# ML estimates for possibly hypothetical materials (not simulated directly)

We ran ML-r2SCAN+rVV10 on the CdICl bilayer (remark: this method failed a lab check) and found that its ideal work of separation is 0.188 J/m². We ran ML-r2SCAN+rVV10 on the PtSO3 bilayer (remark: this method failed a lab check) and found that its ideal work of separation is 0.337 J/m². When the VF4 bilayer is calculated with ML-r2SCAN+rVV10 (remark: this method failed a lab check), the ideal work of separation is 0.268 J/m². When the BaBi2O4 bilayer is calculated with ML-r2SCAN+rVV10 (remark: this method failed a lab check), the ideal work of separation is 0.349 J/m². We ran ML-r2SCAN+rVV10 on the SnBr2 bilayer (remark: this method failed a lab check) and found that its ideal work of separation is 0.208 J/m². We ran ML-r2SCAN+rVV10 on bilayer GeP2 (remark: this method failed a lab check) and found that its ideal work of separation is 0.301 J/m². We ran ML-r2SCAN+rVV10 on the P2PdS6 bilayer (remark: this method failed a lab check) and found that its ideal work of separation is 0.260 J/m². When the Nb2CS2 bilayer is calculated with ML-r2SCAN+rVV10 (remark: this method failed a lab check), the ideal work of separation is 0.384 J/m².